Estimates only: a machine-learned model predicted what each named method would give, and no value below is a calculation or measurement. Some random noise has been added.

With exchange and correlation described by ML-HSE06, the binding energy Eb (positive means attraction) for neutral defects for a vacancy of Cu next to C on Cu's site in Cu2O (Pn-3m) is 2.3 eV.
When interstitial aluminum paired with a tin substitutional on aluminum in aluminium arsenide is treated with ML-HSE06, the binding energy of the complex (neutral pair from neutral constituents, positive = bound) is about -0.07 eV.
The ML-HSE06 number for the binding energy (positive if they attract) (between neutral defects) of Si incorporated on the O sublattice adjacent to Na at an interstitial site in monoclinic HfO$_2$ (P2$_1$/c) is 2.2 eV.
The predicted pair binding energy (energy cost of separating the pair) for neutral defects for a Zr dopant on a W site next to a Ni interstitial defect in 2H-WSe2, using ML-HSE06, is 1.5 eV.
ML-HSE06 complex binding energy (neutral defects, energy released on pairing) for Na_Si-Cr_Si in zinc-blende carborundum: 1.3 eV.
The ML-HSE06 number for the association energy (energy released on pairing, with all species neutral) of a single Al adatom paired with an adsorbed H atom at nearest-neighbour distance in single-layer WS<sub>2</sub> is 2.17 eV.
Estimated binding energy (positive if they attract) (between neutral defects) for As$_{N}$–Sc$_{i}$ in sinoite (disilicon dinitride oxide) (ML-HSE06): 0.8 eV.
System: the sodium-yttrium pair (NaGa–YIn) in CuAu-I ordered In0.5Ga0.5As (P-4m2, ordered alloy phase); functional: ML-HSE06; binding energy (positive if they attract) (between neutral defects): about 0.49 eV.
For a system consisting of the As-N pair (As_C–N_C) in 4H-SiC, the ML-HSE06 E_bind (isolated defects minus complex) for neutral defects is 1.3 eV.
The ML-HSE06 neutral-pair binding energy for the 1NN complex of a single Au adatom with an adsorbed Li atom in single-layer WSe<sub>2</sub> is 2.0 eV.
In the ML-HSE06 description of an interstitial Zn atom paired with a Re atom occupying a Si lattice site in β-Si3N4 (P63/m), the Eb (energy cost of separating the pair) for neutral pair from neutral constituents is about 3.88 eV.
We consider substitutional H on the Se site in the first coordination shell of a single Ru atom replacing Mo in single-layer MoSe<sub>2</sub>, for which the ML-HSE06 binding energy (neutral pair relative to its separate neutral parts, positive if bound) is 0.8 eV.
The predicted binding energy E<sub>b</sub> for neutral defects (isolated defects minus complex) for a complex of F-site Se and interstitial C in cubic calcium fluoride, using ML-HSE06, is 2.7 eV.
The ML-HSE06 binding energy (neutral pair from neutral constituents, positive if bound) for a S–Au defect pair (S_i–Au_Ga) in beta-Ga2O3 (C2/m) is about 2.0 eV.
For reference, the ML-HSE06 association energy (positive = bound) for neutral defects for a vacancy–P defect pair (VGa–PAs) in AsGa is 0.4 eV.
In this work, the E$_{b}$ (neutral defects, positive means attraction) for Au on Ti's site next to H on O's site in anatase TiO2 (I41/amd) at the ML-HSE06 level is about 2.2 eV.
Note on an aluminum interstitial defect paired with an indium-for-zinc substitution (Al_{i}–In_{Zn}) in ZnSe: binding energy of the complex (positive means attraction) for neutral pair from neutral constituents with ML-HSE06 is 0.43 eV.
Using ML-HSE06, we find that the pair binding energy (energy released on pairing) for neutral pair from neutral constituents for the (V(Ge) + Ag(i)) complex in quartz-type germania is about 6.4 eV.
